compound  symmetry  case  method  remark  result
amorphous Te38As28Ge20Se14  -  -  an ML model of a learned potential  -  density 4.93 g/cm³
Mg2HfSnO6  #146  (02-21) facet, from the bulk band edges  ML-r2SCAN+U  -  ionization energy 7.31 eV
In0.0625Al0.0625Ga0.875As0.625P0.3125Sb0.0625/Hg0.4375Cd0.4375Mg0.125S0.6875Se0.125Te0.1875 heterojunction, strained to GaAs (110)  -  -  ML-HSE06 + SOC  this method failed a lab check  electron barrier from the first layer into the second -0.84 eV
silver monobromide  #225  -  ML-DFT (r2SCAN)  -  hole mass 0.70 m_e
bcc elemental tantalum  -  bismuth dissolved at low concentration  ML-DFT (r2SCAN)  -  heat of solution from its element 0.73 eV
AlAs0.125P0.3125Sb0.5625/Hg0.125Zn0.5625Cd0.1875Mg0.125Se heterojunction, strained to InP (110)  -  -  ML-HSE06 + SOC  this method failed a lab check  electron barrier from the first layer into the second -0.70 eV
Mg2VO3  #139  diffusion of interstitial vanadium, ion charge: 1, path: the easiest  ML-r2SCAN on a learned potential's paths  -  migration barrier 1.29 eV
amorphous Si60Al40 oxynitride with 79% N  -  -  ML-DFT (r2SCAN)  a learned potential made the glass  static dielectric constant 9.0
Rb2UNp2S6  #154  -  ML-r2SCAN+rVV10  without LO-TO splitting  highest zone-center phonon 296 cm⁻¹
LaFeSb2  #129  (101) facet  an ML model of the study of adsorption in HSE06 (starting from r2SCAN's structures)  -  adsorption energy of F by HSE06 -1.75 eV
NaAlSnS4  P4122  (210) surface  ML-DFT (r2SCAN)  -  surface energy 0.43 J/m²
Al2Mo3O12  Pbcn  interstitial H  ML-hybrid DFT (HSE06)  further charges may be stable  transition level above valence band (0/-1) 5.09 eV
Ni2LaGaS4  #121  -  ML-DFT (r2SCAN)  without LO-TO splitting  highest zone-center phonon 361 cm⁻¹
Ca2Si(100) (Pnma) covered by MoO3(100) (Pnma)  -  -  ML-r2SCAN+rVV10  this method failed a lab check  work of separation 2.47 J/m²
KSrB5O9  #14  -  ML-DFT (r2SCAN)  -  formation energy -2.75 eV per atom
Mg5Zn  #8  -  ML-DFT (r2SCAN)  -  plasma frequency 6.84 eV
Ag(001) on top of zabuyelite-type Li2CO3(001)  -  -  ML-r2SCAN+rVV10 with HSE06 band edges  -  electron barrier 3.55 eV
InAsO3  #62  -  ML-r2SCAN+rVV10  -  shear modulus 61 GPa
LiInSe2  Pna21  P on Se's site  ML-hybrid DFT (HSE06)  further charges may be stable  transition level above valence band (0/-1) 1.17 eV
SiO2 covered by Rh3Si  -  -  ML-DFT (r2SCAN)  a learned potential made the glass  unrelaxed work of separation 0.51 J/m²
Al0.0625Ga0.9375P/Al0.375Ga0.625As0.375P0.625 on GaP(001)  -  -  ML-HSE06 + SOC  this method failed a lab check  electron barrier from the first layer into the second -0.20 eV
In0.125Al0.6875Ga0.1875P/GaAs heterojunction, strained to InP (001)  -  -  ML-HSE06 + SOC  this method failed a lab check  hole barrier from the first layer into the second -0.65 eV
BaTi0.75Zr0.25O3/BaSnO3 heterojunction, strained to KNb0.5Sb0.5O3 (001)  -  -  an ML model of a dielectric-dependent hybrid + SOC  this method failed a lab check  electron barrier from the first layer into the second -0.40 eV
In0.25Ga0.75As0.6875Sb0.3125/Al0.125Ga0.875As0.8125Sb0.1875 heterojunction, strained to GaSb (001)  -  -  ML-HSE06 + SOC  this method failed a lab check  electron barrier from the first layer into the second 0.12 eV
Hf0.6Ac0.4O1.8/Si interface  -  -  ML-r2SCAN with hybrid band edges  a learned potential made the glass; this method failed a lab check  electron barrier 1.65 eV
amorphous S59Sb23Si18  -  -  ML-r2SCAN+D3  a learned potential made the glass  formation energy -0.42 eV/atom
NiAl(110) on top of Ga2O3(010) (β-gallia type)  -  -  ML-r2SCAN+rVV10  this method failed a lab check  work of separation 2.10 J/m²
AgZn2GaSe4  #31  (110) facet, from the bulk band edges  ML-r2SCAN+rVV10  -  ionization energy 5.73 eV
Sr2CaRu4O12  #229  -  ML-DFT (r2SCAN)  -  bulk modulus 180 GPa
BaMg3Pd8Se12  #5  -  ML-DD-r2SCANH with spin-orbit coupling  -  predicted band gap 0.90 eV
Al0.25Ga0.75As0.375Sb0.625/MgSe heterojunction, strained to Zn0.25Cd0.75Se (001)  -  -  ML-HSE06 + SOC  this method failed a lab check  electron barrier from the first layer into the second 0.25 eV
Sr2Rh3Ge  #25  -  ML-DFT (r2SCAN)  -  predicted band gap 0.00 eV